Machine-learning estimates, not calculations

When the 1NN complex of a vacancy left by a missing Ge atom with F at a site normally held by Ge in diamond-cubic Ge [Fd-3m] is calculated with ML-estimated HSE06, the complex binding energy with E_F at mid-gap is 3.3 eV. We ran surrogate HSE06 on a single Si atom replacing Sb directly beside a single C atom replacing Sb in zinc-blende GaSb and found that its energy released by the reaction C_Sb(-1) + Si_Sb(-1) → C_Sb–Si_Sb(-2) is -0.32 eV. When a complex of Zn substituting for Ga and Mn substituting for Ga at nearest-neighbour separation in β-Ga2O3 is calculated with ML-predicted HSE06, the charge-conserving binding energy for Mn_Ga(-1) + Zn_Ga(-1) → Mn_Ga–Zn_Ga(-2) is -0.41 eV. When a complex of one Be atom in an interstitial position and substitutional Be on the Hf site at nearest-neighbour separation in polar orthorhombic HfO2 is calculated with surrogate HSE06, the binding energy for Be_Hf(-2) + Be_i(+2) → Be_Hf–Be_i(0) is 2.27 eV. When Ga on the Al sublattice immediately neighbouring Ta occupying one Al site in wurtzite AlN [P63mc] is calculated with ML-HSE06 (remark: shallow levels aren't counted), the transition level for -1/-2 relative to the VBM is 5.46 eV. When W(Y) diffusing via V(Y) carrying total charge 0 in bixbyite Y2O3 is calculated with estimated r2SCAN, the diffusion barrier is 3.31 eV. When Ni migration by the interstitial mechanism in SiC [P63mc] (4H, charge +2) is calculated with estimated HSE06, the activation energy for migration is 2.33 eV. We ran surrogate HSE06 on a single Li atom replacing Zr directly beside Sr at a site normally held by Zr in monoclinic ZrO2 [P21/c] (remark: shallow levels aren't counted) and found that its transition level above valence band (-1/-3) is 1.66 eV. When W on Al's site next to interstitial C in alpha-Al2O3 [R-3c] is calculated with ML-predicted HSE06, the charge-conserving binding energy for W_Al(+2) + C_i(+1) → W_Al–C_i(+3) is 0.05 eV. We ran surrogate HSE06 on the first-neighbour pair formed by B substituting for Si and Ag occupying one Ge site in zinc-blende SiGe [F-43m] (an ordered alloy) and found that its binding energy in the neutral charge state is 0.6 eV. We ran estimated HSE06 on Si on W's site next to interstitial Cu in 2H-WS2 [P63/mmc] and found that its binding energy (positive if they attract) (between neutral defects) is 1.87 eV. We ran ML-predicted HSE06 on a complex of manganese substituting for silicon and substitutional sulfur on the nitrogen sublattice in β-Si3N4 and found that its defect-pair binding energy for Mn_Si(0) + S_N(+1) → Mn_Si–S_N(+1) is 0.61 eV. When the C_N-Y_Ga complex in wurtzite GaN is calculated with estimated HSE06, the binding energy of the neutral pair is 0.18 eV. When an Ag atom occupying a La site next to Cu at a La site in rhombohedral LaAlO3 is calculated with estimated HSE06, the E_B (neutral) is 0.91 eV. When Ge migration by the vacancy mechanism in NiSi [Pnma] (orthorhombic, on Ni's site, paired with a vacancy of Ni) is calculated with ML-estimated r2SCAN, the activation energy for migration is 2.4 eV. We ran estimated HSE06 on B on In's site next to interstitial Li in bixbyite In2O3 (remark: shallow levels aren't counted) and found that its (+2/+1) level measured from the valence band maximum is 0.39 eV.